ML-r²SCAN with HSE06 band edges gives an In-site vacancy in tetragonal silver indium aluminum telluride (Ag2InAlTe4) in I-4 (growth conditions giving the lowest defect formation energy) (remark: further charges may be stable) a formation energy (EF = Eg/2) of 1.54 eV.

an ML model of the study of a defect (r²SCAN, against HSE06's band edges) predicts that Mg on the Al site in cubic ordered In0.75Al0.25P in P-43m (remark: further charges may be stable) has a ΔEf of the defect at midgap under optimal growth conditions for its formation of 0.28 eV.